None of the values below was calculated or measured; each is a machine-learned estimate of what the named method would yield. Some random noise has been added.

For B on the Si sublattice next to Hf at a site normally held by Ge in SiGe, the pair dissociation energy (energy needed to split the neutral pair into isolated neutral defects) at the estimated HSE06 level of theory is 0.9 eV.
According to estimated r2SCAN, the work of separation (relaxed separated slabs minus the joined interface, per unit area, with the impurity on its preferred side) for the interface between Ag(111) and Ru-ended caesium chloride-type RuSi(111) containing C at a coverage of 1.33 ML (remark: not checked against measurements) equals 1.2 J/m².
Within the estimated HSE06 approximation, the neutral-state binding energy for a defect pair in monolayer WSe2 with substitutional H on the Se site next to Bi on the Se sublattice takes the value 1.3 eV.
Estimated binding energy (separated minus paired, all defects neutral) for a pair of adjacent defects in monolayer MoS2 comprising Zn at a site normally held by Mo and substitutional Sb on the S site (estimated HSE06): about 1.1 eV.
The estimated HSE06 value of the association energy (energy released on pairing, with all species neutral) for a pair of adjacent defects in monolayer WS2 comprising a single Au adatom and a single Nb atom replacing W is about 0.86 eV.
The short answer is that the estimated r2SCAN work of separation for NiAl(110) in contact with YB2(10-11) (aluminium diboride structure) across an interface containing Al at a dose of 6.3e14 cm^-2 (remark: not checked against measurements) is 2.0 J/m².
Our estimated HSE06 estimate of the pair binding energy for the B_i defect paired with Mn at an interstitial site at nearest-neighbour distance in germanium (remark: all defects neutral) is 2.53 eV.
We consider the Bi(0001)/tetragonal zirconia-type ZrO2(101) junction incorporating 1.3e15 C atoms per square centimetre (remark: not checked against measurements), for which the estimated r2SCAN work of separation (relaxed separated slabs minus the joined interface, per unit area, with the impurity on its preferred side) is 0.7 J/m².
The segregation energy (energy change on moving the dopant from inside the semiconductor to its most stable interface site) obtained with estimated r2SCAN for the Nb interstitial at the interface between Pt2Ge and Si(111) (remark: an idealized interface) is about -1.7 eV.
